Approximate values from a learned model for materials that may not exist (not simulated directly):

ML-r2SCAN+rVV10 predicts that a-Sn–Ge–Si–S (10 at.% Sn, 45 at.% Ge, 14 at.% Si and 31 at.% S) (remark: a learned potential made the glass) has a density of 4.07 g/cm^3.
ML-r2SCAN+rVV10 gives a-LuAlPOx (Lu:Al:P = 46:30:24) (remark: a learned potential made the glass) a density of 5.90 g/cm^3.
ML-r2SCAN+rVV10 gives amorphous Ni13Ge9Se52Te26 (remark: a learned potential made the glass) a density of 4.88 g/cm^3.
ML-r2SCAN+rVV10 predicts that a-Ag–Ga–Se (36 at.% Ag, 17 at.% Ga and 47 at.% Se) (remark: a learned potential made the glass) has a density of 6.35 g/cm^3.